# Neural-network predictions for possibly hypothetical materials (not first-principles results)

At the ML-r2SCAN with HSE06's shift level, Ag41P13As4Te42 glass (remark: a learned potential made the glass; this method failed a lab check) shows a predicted band gap energy by the Tauc method of 0.6 eV. At the ML-r2SCAN+rVV10 level, CrMnS4 in C2/m, No. 12 shows an E_f of -0.8 eV atom⁻¹. According to ML-r²SCAN, Ca2Pd5Ga4 in Fmmm, No. 69 has a bulk resistivity at room temperature of 30 μΩ-cm. At the ML-r²SCAN level, Ca5MgTe6 in C2/m, No. 12 (for T = 300 K) shows an isotopically pure lattice thermal conductivity of 4 W/mK. At the ML-r²SCAN level, Ni2B on top of GaN(000-1) shows an interfacial energy γ of 2.1 J/m². At the ML-r²SCAN level, Zr4WMo7O32 in P1 shows a static k value of 13. At the ML-PBEsol level, neutral V_{Ag} in Pa2AgAu3 in Fmmm, No. 69 (silver-rich environment) shows a ΔE_f of 1.3 eV. According to ML-r²SCAN, W5Ge3 in I4/mcm, No. 140 has an orientation-averaged linear expansion coefficient α(300 K) of 9 ppm/°C. At the ML-HSE06 level, amorphous Sb8Se92 (remark: a learned potential made the glass) shows a predicted E_g excluding tail states of 1.9 eV. According to ML-r²SCAN, HfO(C2O4) in R-3m, No. 166 has a hole mass of 1.9 m₀. According to ML-r²SCAN, Sr3Hf3UNb2O17 in Fddd, No. 70 (remark: without LO-TO splitting) has a highest-frequency Γ mode without LO–TO splitting of 854 cm^-1. At the ML-r2SCAN+U level, Fr7RbPd4Cl24 in Fm-3m, No. 225 shows an E_f of -1.4 eV atom⁻¹. According to ML-r2SCAN+rVV10, bilayer LuTe3 (remark: this method failed a lab check) has a work of adhesion (W_ad) of 0.39 J/m². At the ML-r²SCAN level, GaNi4Si4 in I4/m, No. 87 shows a G-modulus of 65 GPa. At the ML-r²SCAN level, MgTaCo4B6 in P63 (remark: without LO-TO splitting) shows a highest-frequency Γ mode without LO–TO splitting of 824 cm^-1. According to ML-r2SCAN+rVV10 with HSE06 band edges, Co(0001) deposited on fluorite-type CaF2(111) has an electron injection barrier of 3.8 eV. According to ML-r2SCAN+rVV10, I-42m Cu2HgGeS4(110) on P213 ZrOS(110) (remark: this method failed a lab check) has an ideal work of separation (W_sep) of 0.9 J/m². At the ML-r²SCAN level, non-crystalline Fe73Co14Nb13 (remark: a learned potential made the glass) shows a formation energy of 0.1 eV atom⁻¹. At the ML-PBEsol level, ordered Hf0.75Zr0.25Ir in P4_1, No. 76 shows a bulk resistivity at room temperature of 27 μΩ-cm. According to ML-r2SCAN+rVV10, NiV2S6 in C2/m, No. 12 has a G-modulus of 24 GPa. At the ML-r2SCAN+U and HSE06 level, Fe4Ti3O12 in C2/m, No. 12 shows an ion-clamped dielectric constant of 5.5. According to ML-r2SCAN+rVV10, a (2 2 1)-oriented Zr3Zn2O surface in P4_132, No. 213 has a WF of 3.6 eV. According to ML-r2SCAN+U, Ca4MnGeO8 in P-1 has an E_f of -2.8 eV atom⁻¹. According to ML-r2SCAN+rVV10, Ge42Te58 glass (remark: a learned potential made the glass) has a dens. of 5.5 g/cm3.